Estimated by a model fitted to DFT

compound  system  method  remark  +1/0 charge-state transition energy above the VBM [eV]
polar orthorhombic HfO2  complex of a Be_Hf substitution and substitutional La on the Hf sublattice  ML-predicted HSE06  shallow levels aren't counted  0.75